Predictions of a model fitted to DFT for real and hypothetical materials (not simulated directly).

Crystal  Space group  Functional  Remark  Result
trigonal MgCl2(0001)/wurtz-stannite AgCd2GaS4(100) junction  -  ML-r2SCAN+rVV10  this method failed a lab check  work of separation per unit area 0.16 J m-2
rhombohedral ordered Hf0.5Zr1.5N  R-3m  ML-r2SCAN+rVV10, quasi-harmonic to first order  -  average linear CTE at 300 K (r2SCAN) 5.9 ppm/K
a-YTaO4–1L-WSe2 interface  -  ML-r2SCAN with hybrid band edges  a learned potential made the glass; this method failed a lab check  conduction band offset (YTaO4 relative to WSe2) 1.38 eV
W3Al/a-ZrO2 gate stack, with 4.5 O/nm² at the interface  -  ML-r²SCAN  a learned potential made the glass  ideal work of separation with unrelaxed surfaces 3.44 J m-2